Within ML-r2SCAN meta-GGA, Mg16Y2Zn in R3m, No. 160 is found to have a resistivity times mean free path along worst axis of 25.6 ×10⁻¹⁶ Ω m².
Within ML-r2SCAN meta-GGA, CaO6SrTi2 in R-3, No. 148 is found to have an estimated band gap with spin-orbit coupling of 3.40 eV.
The (104) face of BaCrLaO4 in I4mm, No. 107 (from the bulk band edges) was studied in ML-r²SCAN+U, where its electron affinity equals 1.26 eV.
Zn2TeO in Cm was studied in ML-r2SCAN meta-GGA, where its largest thickness coupling k2 equals 1.49 %.